According to an ML model of a learned potential, amorphous SiTiYON (18.2 at.% Si, 13.4 at.% Ti, 5.6 at.% Y, 45.2 at.% O and 17.6 at.% N) has a density (d) of 3.61 g/cm3.
At the ML-HSEsol level, Sn$_3$Ag$_4$ThCs$_4$Te$_3$S$_9$ (space group P2$_1$) shows an estimated E$_g$ of 2.18 eV.
At the ML model of a dielectric-dependent hybrid+SOC level, β-Al0.75In0.5Ga0.75O3/β-Al1.5In0.5O3 on β-Al0.75In0.5Ga0.75O3(010) (remark: this method failed a lab check) shows a valence band offset (β-Al$_{0.75}$In$_{0.5}$Ga$_{0.75}$O$_3$ relative to β-Al$_{1.5}$In$_{0.5}$O$_3$) of 0.25 eV.
At the ML-r²SCAN+rVV10 level, BiLaSr$_3$S$_6$ (space group R$\bar{3}$c) (remark: without LO-TO splitting) shows a maximum zone-center phonon frequency (no LO-TO splitting) of 296 cm^-1.
According to ML-r²SCAN+rVV10, CaB$_2$O$_2$H$_{10}$ (space group C2) has a G of 11.4 GPa.
At the ML-DFT (r2SCAN) level, largely disordered Ni3Zr on amorphous SiO2 (remark: a learned potential made the glass; this method failed a lab check) shows an effective work function of 3.80 eV.
At the ML-r²SCAN+rVV10 level, a dilute solid solution of nickel in Bi (space group R$\bar{3}$m) shows an E$_{sol}$ relative to the pure solute element of 1.80 eV.
At the ML-DFT (r2SCAN) level, NbUCsO$_6$ (space group P2$_1$/c) shows a m$_e$* of 31 m₀.